Surrogate-model predictions for real and hypothetical materials (not first-principles results).

ReGa2Ge (P4_2/mnm) by ML-r2SCAN meta-GGA -> bulk modulus divided by modulus of rigidity 1.8
GdGe26Si26Bi (R3m) by ML-r2SCAN meta-GGA -> bulk modulus divided by modulus of rigidity 1.5
MgAg2Si3 (Immm) by ML-r2SCAN meta-GGA -> bulk modulus divided by modulus of rigidity 3.1
Mg30CoCrO32 (P4/mmm) by ML-r2SCAN+U -> bulk modulus divided by modulus of rigidity 1.3